ML-HSE06 with spin–orbit coupling predicts that Al0.5625Ga0.4375Sb/In0.1875Al0.75Ga0.0625As0.25Sb0.75 on InAs(001) (remark: this method failed a lab check) has a valence band offset ΔEv (positive if lower in In0.1875Al0.75Ga0.0625As0.25Sb0.75) of 0.22 eV. ML-HSE06 with spin–orbit coupling predicts that the junction between In0.5Al0.5As0.375P0.625 and In0.375Al0.625As0.5P0.5, coherently strained to (001)-oriented AlP0.6875Sb0.3125 (remark: this method failed a lab check) has a valence band offset ΔEv (positive if lower in In0.375Al0.625As0.5P0.5) of 0.02 eV.